Estimates, from a fitted model

Each compound, then its ML-estimated band gap [electron volts]
ZnHo2B4O10 = 6.0
BiOBr0.08I0.92 = 1.7
Na5PS4Cl2 = 3.6
Ca1.63Eu0.001MgSi1.369O6 = 7.0
Cs1.84Na0.16ZrF4Br2 = 5.0
BiCdSbTe = 0.19
Ga2SmAlO6 = 5.0
Ga4Te3 (Pnnm) = 1.0
Sm0.2Ce0.8O2 = 3.1
Zn0.92Cd0.08Te = 2.2
Tb3Zr9VO29 = 3.4
Cs3P2NaSe12 (P21/c, monoclinic) = 2.0
Cd0.89Zn0.11O = 2.6
CeSb5BrO11 (P21/c, monoclinic) = 2.7
F6GeIn2 = 4.0
Co0.0255Fe0.1445ZrSe2 = 0.49